Within ML-r2SCANh, Al2O6W (space group Pbcn) is found to have a heat of formation of -2.86 eV atom⁻¹.
Hf on N's site in BeHfN2 (space group Pna21) was studied in ML-r2SCAN with HSE06 band edges (remark: further charges may be stable), where its E(1+/0) - E_VBM equals 2.85 eV.
ZnO(0001) with a CaAg overlayer was studied in ML-r2SCAN with HSE06 band edges (remark: this method failed a lab check), where its n-type barrier height equals -0.28 eV.
Within ML-r2SCAN+rVV10, I2PdSe (space group P-1) is found to have a heat of formation of -0.22 eV atom⁻¹.
Ca2La9Ga7AgAu4 (space group R3m) was studied in ML-r2SCAN meta-GGA, where its shear modulus μ equals 23.4 GPa.
an a-Mn0.9Ta0.1O1.76N0.2 gate dielectric on 4H-SiC was studied in ML-r2SCAN with hybrid band edges (remark: a learned potential made the glass; this method failed a lab check), where its ΔE_c (Mn0.9Ta0.1O1.76N0.2 relative to 4H-SiC) equals -0.17 eV.
CdZnTe2(110) with a ScB12 overlayer was studied in ML-r2SCAN meta-GGA, where its interfacial energy σ equals 1.70 J/m².
Fe2B(101) [I4/mcm] grown on Ni3Sn4(001) [C2/m] was studied in ML-r2SCAN+rVV10 (remark: this method failed a lab check), where its W_sep equals 2.91 J/m².
Within ML-r2SCANh, CaNi2O3 (space group C2/c) is found to have a heat of formation of -1.92 eV atom⁻¹.
Within ML-r2SCAN+rVV10, amorphous Si79In13As8 oxide (remark: a learned potential made the glass) is found to have a material density of 2.83 g/cm^3.
Within ML-r2SCAN meta-GGA, the (010) surface of SrCu2SiSe4 (space group I222) is found to have a VBM depth below vacuum of 5.12 eV.
The point defect V_S^{×} in AsNbS2 (space group P-3m1) (S-rich) was studied in ML-r2SCAN+rVV10, where its E_form equals 2.29 eV.